Estimates only: a machine-learned model predicted what each named method would give, and no value below is a calculation or measurement. Some random noise has been added.

In the ML-estimated r2SCAN+rVV10 description of Ru(0001) on Si3N4(10-10) (β-silicon nitride structure) with 3.4 atoms of N per square nanometre between them (remark: this method failed its lab check), the work of adhesion (energy per area to part the interface into relaxed surfaces, leaving the impurity where the energy is lower) is 1.85 J/m2.
The predicted defect-pair binding energy for substitutional Y on the Ge site directly beside C on the O sublattice in rutile GeO2 (remark: all defects neutral), using ML-estimated HSE06, is about 0.38 eV.
Property: pair binding energy (energy of the isolated neutral defects minus that of the neutral pair); system: the H-on-N substitution as a nearest neighbour of one Fe atom in an interstitial position in BN (P63/mmc); ML-estimated HSE06 value: 5.1 eV.
At the ML-estimated r2SCAN level, the interfacial work of separation (both surfaces relaxed, impurity retained by the one that binds it more strongly) for Cr(110) in contact with Si3N4(10-10) (β-silicon nitride structure) across an interface containing an amount of F equivalent to 0.56 ML (remark: not checked against measurements) is about 0.7 J/m².
The pair stabilization energy (energy saved by combining two neutral defects into a neutral complex) that ML-estimated HSE06 assigns to a single vanadium interstitial and an interstitial Zr atom in adjacent positions in the 3C-SiC lattice is 2.7 eV.
We consider a film of Co(0001) on rock salt-type BaO(001) with N at an areal density of 9.2 nm^-2 at the interface (remark: this method failed a lab check: a work of adhesion's change between two substrates), for which the ML-estimated r2SCAN+rVV10 interfacial work of separation is about 1.17 J/m².
We consider TiN(110) (rock salt structure) covered first with an amount of C equivalent to 0.56 ML and then with In(101) (remark: this method has passed no lab check, and failed one on pairs that react), for which the ML-estimated r2SCAN+rVV10 interfacial work of separation (both surfaces relaxed, impurity retained by the one that binds it more strongly) is about 1.38 J/m2.
